compound	space group	system	functional	remark	result
ordered Ga0.25Sc0.75N	P-43m	Mg replacing Ga (Mg_Ga)	ML-DD-RSH-CAM	further charges may be stable	(0/1−) level relative to the valence band maximum 0.7 eV
Au(001) on Nb2O5(100) (B-type pentoxide structure)	-	-	ML-r2SCAN+rVV10	this method failed a lab check	separation work 0.6 J/m2
In0.875Al0.125P/Al0.375Ga0.625As on AlAs0.375Sb0.625(001)	-	-	ML-HSE06 + SOC	this method failed a lab check	valence band offset Ev(In0.875Al0.125P) − Ev(Al0.375Ga0.625As) -0.4 eV
a-Ge45Si9Te10S36	-	-	ML-r2SCAN+rVV10	a learned potential made the glass	Young's modulus E 34 GPa
Co3Te2Cl2	I213	-	ML-r2SCAN+rVV10	-	effective hole mass 3 m₀
CuGePd	C2/m	(201) surface	ML-DFT-r2SCAN	-	adsorption energy E_ads of H at the r2SCAN level -0.1 eV
Cl5IK3Na	Imm2	-	ML-optB86b-vdW	-	estimated bandgap 1.8 eV
FrAs4O6I	P6/mmm	at 300 K	ML-r2SCAN+rVV10	-	lattice thermal conductivity without isotope scattering 5 W m-1 K-1